Machine-learning estimates, not calculations

wurtzite ZnO, Ga_Zn-Li_i pair / ML-HSE06 / binding energy when E_F lies at the conduction band's bottom: -0.56 eV
polar orthorhombic HfO2 [Pca21], Al on Hf's site next to In on Hf's site / estimated HSE06 / binding energy of the -2 complex: 0.01 eV
monoclinic ZrO2 [P21/c], nearest-neighbor pair of a Ni_i interstitial and Sr at a Zr site / ML-HSE06 / binding energy when E_F lies at mid-gap: 0.82 eV
crystalline InGaZnO4, with Ga and Zn ordered in rows, Sc occupying one Ga site next to one Fe atom in place of a host In atom / surrogate HSE06 / complex binding energy with E_F at the conduction band's bottom: 0.08 eV
zinc-blende GaAs, Si occupying one Ga site in the first coordination shell of one Sb atom in place of a host Ga atom / ML-estimated HSE06 / binding energy associated with Sb_Ga(+2) + Si_Ga(+1) → Sb_Ga–Si_Ga(+3): -0.56 eV
θ-Al2O3, F on the O site next to substitutional Mo on the Al sublattice / estimated HSE06 / E_B (neutral): 1.82 eV
bulk hexagonal BN, single Cl interstitial and one Fe atom in place of a host B atom on neighbouring sites / surrogate HSE06 / binding energy (Fermi level at mid-gap): 2.04 eV
2H-MoS2, nearest-neighbour pair of the Ga_Mo substitutional defect and a single Si atom replacing S / ML-predicted HSE06 / complex binding energy, Ga_Mo(-1) + Si_S(0) → Ga_Mo–Si_S(-1): 0.84 eV
3C-SiC, N on the C sublattice immediately neighbouring one Be atom in place of a host Si atom / ML-estimated HSE06 / Fermi-level-dependent binding energy at the valence band's top: 0.74 eV
wurtzite GaN [P63mc], Ti on the Ga sublattice paired with the Hf-on-Ga substitution at nearest-neighbour distance / surrogate HSE06 / binding energy for all-neutral constituents: 0.18 eV
wurtzite AlN [P63mc], Mn on Al's site next to interstitial N / estimated HSE06 / fixed-charge binding energy (q = -1): 1.23 eV
diamond cubic Si [Fd-3m], copper atom at an interstitial site beside a Se_Si substitution / ML-estimated HSE06 / binding energy (attraction positive) for Se_Si(0) + Cu_i(0) → Se_Si–Cu_i(0): 0.78 eV
Hf0.5Zr0.5O2 in hafnia's polar orthorhombic form, with Hf and Zr in alternate (001) planes, Ta_Hf-Li_i complex / surrogate HSE06 / binding energy (positive if they attract) (Fermi level at the host's own trapped hole's level): -0.02 eV
beta-Ga2O3 [C2/m], Sc on Ga's site next to a vacancy of Ga / ML-predicted HSE06 / neutral complex dissociation energy: 0 eV
MgO [Fm-3m], B atom occupying a Mg site next to a Na atom at an interstitial site / ML-estimated HSE06 / binding energy of the complex formed via B_Mg(0) + Na_i(+1) → B_Mg–Na_i(+1): 0.71 eV
quartz (SiO2) [P3221], nearest-neighbor pair of a Cu_i interstitial and arsenic in place of one silicon atom / surrogate HSE06 / neutral complex dissociation energy: 4.34 eV